Machine-learning estimates, not calculations

alpha-GaN, extra Be atom between lattice sites and the Ga monovacancy side by side
functional: surrogate HSE06
binding energy associated with v_Ga(-1) + Be_i(+2) → v_Ga–Be_i(+1): 3.5 eV

silicon, Hf on Si's site next to interstitial N
functional: ML-predicted HSE06
stabilization energy of the pair in Hf_Si(0) + N_i(0) → Hf_Si–N_i(0): 0.73 eV

monoclinic HfO2, Mo on Hf's site next to interstitial F
functional: ML-HSE06
binding energy (positive if they attract) (Mo_Hf(0) + F_i(-1) → Mo_Hf–F_i(-1)): 0.07 eV

α-Al2O3, single As atom replacing O next to Zn on the Al sublattice
functional: estimated HSE06
binding energy in the neutral charge state: 2.58 eV

ZrO2, Al on Zr moving with a neighbouring V_Zr in the -5 charge state, tetragonal
functional: ML-estimated r2SCAN
migration barrier: 2.67 eV

4H-SiC, 1NN complex of Y substituting for C with Ag occupying one C site
functional: ML-estimated HSE06
remark: shallow levels aren't counted
+1/0 charge-state transition energy above the VBM: 1.42 eV